# ML estimates for known or invented materials (not first-principles results)

crystal	symmetry	method	ρ·λ [×10⁻¹⁶ Ω m²]
Ba3Cu2Sn7	Cmmm	ML-r2SCAN	24.7
MoP2Se	C2/m	ML-r2SCAN	36.0
FeRh4Pt4	I4/mmm	ML-r2SCAN	7.8
MgFe8	I4/mmm	ML-r2SCAN	10.8
ZnRh3Hf8	R3	ML-r2SCAN	25.2
CoThEr	P21/m	ML-r2SCAN	17.5
Sc4BiSbN	Cmcm	ML-r2SCAN	24.2
MoTc7Co7Fe18	Pmm2	ML-r2SCAN	16.0
Y4MgS5	Pmmm	ML-r2SCAN	17.3
Ag5PdTi4	P4/mmm	ML-r2SCAN	13.5
Mo2Cu3In9V2	P4/mmm	ML-r2SCAN	32.6
ZnTa12Zr4Ca7	P-42m	ML-r2SCAN	23.1
Ni5Si3	P63/mcm	ML-r2SCAN	14.9
Sn12In4TiTe6As	C2/m	ML-r2SCAN+rVV10	48.2
Zn12InCo3	P4/mmm	ML-r2SCAN	15.8
MgBi5Y6	C2/m	ML-r2SCAN+rVV10	41.1
PdAu2Bi2	C2/m	ML-r2SCAN	15.2
Fr2RbMgCu4F12	Fm-3m	ML-r2SCAN	82
TiW2Fe2	P4/mbm	ML-r2SCAN	16.0
Ni2InSSe2	P42	ML-r2SCAN+rVV10	180
NbTeF2	R-3	ML-r2SCAN+rVV10	31.2
Bi2Tl	P-3m1	ML-r2SCAN	10.8
YHf2Mn6Fe4	Cm	ML-r2SCAN	29.9
RhNb2Ti	Ama2	ML-r2SCAN	13.0
Y12Mg7BiTe7	F-43m	ML-r2SCAN	46.7
SnTaCo2	Fm-3m	ML-r2SCAN	21.1
Sn3InNi4Zr2	P-4m2	ML-r2SCAN	15.5
SrLi6Ca2Si3Ru3	P1	ML-r2SCAN	30.0
Fe5SiB2	P-1	ML-r2SCAN	16.8
SnGaNb6	Pm-3	ML-r2SCAN	9.6
Ru16TaSi15	Pmmm	ML-r2SCAN	27.1
Sn2Ge4As3Se18	C2/c	ML-r2SCAN+rVV10	108